Neural-network predictions for materials that may not exist

amorphous SiO₂/HfO₂ with a mixed-oxide dipole layer (75% Gd, 25% Ga) by ML-r²SCAN (remark: a learned potential made the glass; this method failed a lab check; the HfO2 is largely crystalline) → threshold voltage shift -0.345 V
K2Sr10LiScP10 (space group P-1), at 300 K by ML-r²SCAN → isotope-pure lattice thermal conductivity (LTC) 1.34 W m⁻¹ K⁻¹
CoGa₃ deposited on c-BN(001) by ML-r²SCAN → interfacial energy 4.33 J/m^2
amorphous Sb49Zn11Zr10S30 by ML-r²SCAN+rVV10 (remark: a learned potential made the glass) → energy of formation from the elements -0.36 eV per atom
Zn₂Mg₈OTe₉ (space group #8) by ML-r²SCAN+rVV10 → shear modulus G 15.8 GPa
thallium lanthanum tungsten oxide (TlLaW₂O₈) (space group #21) by ML-r²SCAN+U → predicted band-gap energy 3.72 eV
Ti3VS6 (space group R-3) by ML-r²SCAN → shear modulus G 56 GPa
RhO₂ deposited on 6H-SiC(0001) by ML-r²SCAN with HSE06 band edges (remark: this method failed a lab check) → φ_Bn 1.62 eV
LiAlAs2S6 (space group P-31c) by ML-r²SCAN+rVV10, quasi-harmonic to first order → direction-averaged linear expansion coefficient α_L(300 K) computed with the r2SCAN functional 16.0 10⁻⁶/K
Be₃ZnCN₄ (space group #145) by ML-r²SCAN → shear modulus G 133 GPa
Ti₃C₂Cl₂/ML PtS₂ by ML-r²SCAN+rVV10 with HSE06 band edges (remark: this method failed a lab check) → φ_Bn 0.45 eV
interface of β-(Al₀.₆₂₅Ga₀.₃₇₅)₂O₃ with β-Al₁.₅In₀.₂₅Ga₀.₂₅O₃ (substrate: β-Ga₂O₃(2̄01)) by an ML model of a dielectric-dependent hybrid+SOC (remark: this method failed a lab check) → valence band offset of β-Al₁.₂₅Ga₀.₇₅O₃ with respect to β-Al₁.₅In₀.₂₅Ga₀.₂₅O₃ -0.10 eV
interface of GaAsSb (Sb fraction 0.875) with InAlAs (In fraction 0.25) (substrate: InP(001)) by ML-HSE06+SOC (remark: this method failed a lab check) → valence band offset of GaAs₀.₁₂₅Sb₀.₈₇₅ with respect to In₀.₂₅Al₀.₇₅As 1.10 eV
Bi₂As₄O₁₃ (space group #15) by ML-HSE06 → electronic dielectric constant 3.66
Sr₃Zn₄Sn₄ intermetallic (space group #71), (001) facet by ML-r²SCAN → work function φ 3.05 eV
La₅InAl₂ intermetallic (space group #140) by ML-r²SCAN → free-carrier plasma frequency 1.83 eV
AgMnSeF2 (space group P4/mmm) by ML-r²SCAN → predicted band-gap energy 0.00 eV
crystalline Mg₃Mo in contact with a-HfSiO₄ by ML-r²SCAN (remark: a learned potential made the glass; this method failed a lab check) → effective metal work function 3.76 eV
Mg₆InSiNi₂ (space group #225) by ML-HSE06 → predicted band-gap energy 0.00 eV
TiAgMoPS8 (space group P-1) by ML-r²SCAN+rVV10 → predicted band-gap energy 0.93 eV
LaCuAl intermetallic (space group #194), pair of Cu_Al and Al_Cu antisite defects, charge: 0 by ML-r²SCAN → formation energy of a close antisite pair 0.14 eV
Tl₂Pt(CAs)₄ (space group #14) by ML-r²SCAN → conduction-band effective mass 0.41 m_0
indium aluminum bromide (InAlBr₄) (space group #112) by ML-r²SCAN and r²SCAN+rVV10 → electronic dielectric constant 3.60
CaAg₁₂ intermetallic (space group #139), (001) facet by ML-PBEsol → work function φ 4.05 eV